an ML model of the study of adsorption in HSE06 (starting from r²SCAN's structures) predicts that the (110) facet of Bi2 La5 Ni4 Tb5 (space group I4/mcm) has a HSE06 adsorption energy of H of -1.03 eV. ML-RPBE predicts that the (110) facet of Al1 C1 Ce1 N1 (space group P4/mmm) has a DFT-RPBE CO adsorption energy of -1.33 eV. an ML model of the study of adsorption in HSE06 (starting from r²SCAN's structures) predicts that the (10-14) facet of Ti3 W13 (space group R-3m) has a HSE06 adsorption energy of CO of -2.70 eV. ML-r2SCAN predicts that the (111) facet of Al6 Cr23 (space group Fm-3m) has a ΔE_ads(CH3) at the r²SCAN level of -0.23 eV.